Learned estimates of DFT results for possibly hypothetical materials.

| compound | space group | theory | crystal density [g/cm^3] |
|---|---|---|---|
| YBi₂Te₂Pd₁₀S₉ | C2/m, #12 | ML-r2SCAN | 7.44 |